hexagonal CrMnGa (P-62m) / ML-r²SCAN, quasi-harmonic to first order / direction-averaged linear expansion coefficient α<sub>L</sub>(300 K) computed with the r2SCAN functional 16 ppm/K
monoclinic GaCo<sub>2</sub>BO<sub>6</sub> (P2<sub>1</sub>) / ML-r²SCAN, quasi-harmonic to first order / direction-averaged linear expansion coefficient α<sub>L</sub>(300 K) computed with the r2SCAN functional 5 ppm/K
triclinic Ga<sub>4</sub>Fe<sub>3</sub>Cu<sub>12</sub>Pt<sub>6</sub>Au<sub>3</sub> (P1) / ML-r²SCAN, quasi-harmonic to first order / direction-averaged linear expansion coefficient α<sub>L</sub>(300 K) computed with the r2SCAN functional 14 ppm/K
tetragonal Mn<sub>3</sub>Ni<sub>16</sub>Pt<sub>16</sub>C (I-4m2) / ML-r²SCAN, quasi-harmonic to first order / direction-averaged linear expansion coefficient α<sub>L</sub>(300 K) computed with the r2SCAN functional 10 ppm/K